Neural-network predictions for possibly hypothetical materials.

With ML-r²SCAN, we obtain for Sr₂Nb₂O₇ (space group No. 12) a high-frequency dielectric constant ε_∞ of 3.20.